Machine-learning estimates, not calculations

surrogate HSE06 gives substitutional Se on the N site as a nearest neighbour of the Se_N substitutional defect in h-BN (remark: shallow levels aren't counted) a transition level above valence band (+2/+1) of 3.79 eV.
ML-estimated HSE06 predicts that interstitial K next to interstitial Mn in 4H-SiC (remark: shallow levels aren't counted) has a ε(+3/+2) above the valence band maximum of 0.53 eV.